Output of a DFT surrogate for real and hypothetical materials

[ML-HSE06 + SOC] junction between Si and Si1−xGex (x = 0.40625), pseudomorphic on Ge(001) (remark: this method failed a lab check): VBM of Si relative to Si0.59375Ge0.40625 = -0.19 eV